At the ML-r2SCAN with HSE06 band edges level, ZrVSi/CdS(0001) (remark: this method failed a lab check) shows an electron barrier of -0.35 eV.
At the ML-r2SCAN with HSE06 band edges level, V3Pt/O-terminated diamond(111) (remark: this method failed a lab check) shows an electron barrier of 3.01 eV.
At the ML-r2SCAN with HSE06 band edges level, ZrPd3 on O-terminated diamond(001) (remark: this method failed a lab check) shows an electron barrier of 3.30 eV.
According to ML-r2SCAN with HSE06 band edges, Y5Ge3 on ZnS(001) (remark: this method failed a lab check) has an electron barrier of 0.74 eV.
At the ML-r2SCAN with HSE06 band edges level, TaPd2/AlGaSb2(001) (remark: this method failed a lab check) shows an electron barrier of 0.51 eV.
At the ML-r2SCAN with HSE06 band edges level, Y2In on ZnO(000-1) (remark: this method failed a lab check) shows an electron barrier of -0.05 eV.
According to ML-r2SCAN with HSE06 band edges, Pd2B/3C-SiC(001) (remark: this method failed a lab check) has an electron barrier of 0.56 eV.
At the ML-r2SCAN with HSE06 band edges level, ZrOs2/AlGaN2(000-1) (remark: this method failed a lab check) shows an electron barrier of 1.43 eV.
According to ML-r2SCAN with HSE06 band edges, InBi/ZnSe(001) (remark: this method failed a lab check) has an electron barrier of 1.12 eV.
At the ML-r2SCAN with HSE06 band edges level, Ag on AlGaN2(10-10) (remark: this method failed a lab check) shows an electron barrier of 2.17 eV.
At the ML-r2SCAN with HSE06 band edges level, Sc3RuC4/AlAs(001) (remark: this method failed a lab check) shows an electron barrier of 0.53 eV.
According to ML-r2SCAN with HSE06 band edges, Ag3Sn/ZnSe(001) (remark: this method failed a lab check) has an electron barrier of 1.16 eV.
According to ML-r2SCAN with HSE06 band edges, V3Rh on AlGaN2(000-1) (remark: this method failed a lab check) has an electron barrier of 1.87 eV.
According to ML-r2SCAN with HSE06 band edges, HfNi2Ga/Si(001), with Bi segregated at the interface (remark: this method failed a lab check) has an electron barrier of 0.35 eV.
At the ML-r2SCAN with HSE06 band edges level, LaZn4/InAs(110) (remark: this method failed a lab check) shows an electron barrier of -0.53 eV.
At the ML-r2SCAN with HSE06 band edges level, Zn on H-terminated diamond(001) (remark: this method failed a lab check) shows an electron barrier of 4.91 eV.
According to ML-r2SCAN with HSE06 band edges, AuGa2/α-Ga2O3(0001) (remark: this method failed a lab check) has an electron barrier of 0.95 eV.
According to ML-r2SCAN with HSE06 band edges, ScPd2Ga/AlN(10-10) (remark: this method failed a lab check) has an electron barrier of 2.58 eV.
At the ML-r2SCAN with HSE06 band edges level, ErGa2/Si(001) (remark: this method failed a lab check; 4f levels left out) shows an electron barrier of 0.18 eV.
At the ML-r2SCAN with HSE06 band edges level, PtSb/InAlP2(001) (remark: this method failed a lab check) shows an electron barrier of 1.24 eV.
According to ML-r2SCAN with HSE06 band edges, Pt3In/AlGaAs2(001) (remark: this method failed a lab check) has an electron barrier of 0.97 eV.
According to ML-r2SCAN with HSE06 band edges, NbIr3/AlP(001) (remark: this method failed a lab check) has an electron barrier of 0.68 eV.
At the ML-r2SCAN with HSE06 band edges level, Mo2B/Si(110), with Bi segregated at the interface (remark: this method failed a lab check) shows an electron barrier of 0.37 eV.
According to ML-r2SCAN with HSE06 band edges, MnSi/O-terminated diamond(001) (remark: this method failed a lab check) has an electron barrier of 3.03 eV.